Estimates for ideal, clean interfaces

compound  functional  remark  work of separation [J/m²]
cubic BaNbO3(100) on hexagonal MnAs(10-10)  surrogate r2SCAN+rVV10  -  1
tetragonal NbAs(001) on α-CaF2(111)  surrogate r2SCAN+rVV10  this method failed a lab check: work of separation  1.06
B2 TmTl(110) on monoclinic ScTaO4(010)  surrogate r2SCAN+rVV10  this method failed a lab check: work of separation  1.61
trigonal SiTe2(10-10) on TiO2(101) [I41/amd]  surrogate r2SCAN+rVV10  this method failed a lab check: work of separation  0.23
rhombohedral Ni3Se2(10-11) on tetragonal YSi2(001)  surrogate r2SCAN+rVV10  -  1.3
monoclinic Pd7Se2(10-1) on pyroxene-type BiGaO3(001)  surrogate r2SCAN+rVV10  this method failed a lab check: work of separation  1.01
cubic TaC(100) on matlockite-type PbBrF(001)  surrogate r2SCAN+rVV10  this method failed a lab check: work of separation  0.52
Fm-3m NaCl(100) on Pnma SrHfO3(101)  surrogate r2SCAN+rVV10  -  1.12
face-centered cubic Al(100) on hexagonal LiPd(10-10)  surrogate r2SCAN+rVV10  -  3.74
ζ-Fe2N-type V2C(110) on tetragonal FePt(100)  surrogate r2SCAN+rVV10  -  5.1
cubic LuRh2(110) on cubic MgAu(110)  surrogate r2SCAN+rVV10  -  2.78
orthorhombic perovskite SrNbO3(010) on cubic GaP(100)  surrogate r2SCAN+rVV10  this method failed a lab check: work of separation  2.16
cubic BaMoO3(100) on B2 ThTe(111)  surrogate r2SCAN+rVV10  -  2.67
cubic FeNi3(110) on monoclinic CuAl(11-2)  surrogate r2SCAN+rVV10  -  4.07
trigonal TiSe2(0001) on hexagonal WC(11-20)  surrogate r2SCAN+rVV10  -  1.27
Fm-3m LaSe(100) on Fm-3m NaCl(100)  surrogate r2SCAN+rVV10  this method failed a lab check: work of separation  0.34